Estimates, from a fitted model

compound | ML-estimated atomic volume [Å³ per atom]
LiAs0.97P0.03I6 [R-3]: 37.2
Ir7Sr3O15: 12.53
Sr2Pd3S2O2: 16.76
Na4Sc3V3Se6O26: 13.70
CsAg3(RhO3)2: 15.89
H4C6BrPO: 12.81
Sr0.6Ba0.4La2HgSe5: 27.9
Cs2SiS3: 32.9
Er2Se0.12Te3.88O11: 14.77
La3Al18W2: 18.87
GdNaSbS: 26.4
RbCrAs2O7: 14.26
TiFeCl5: 23.5
BiTe4AsPt4: 22.8
EuSiO3F: 12.46
Ca2Sb2Se3O2: 22.3